Task: estimate the ML-r2SCAN result for orthorhombic RhAuMo (Pmc21).
Answer: plasma frequency 5.2 eV

Q: What does ML-r2SCAN give for Co5Fe4Ga (R-3m)?
A: The plasma frequency is 5.5 eV.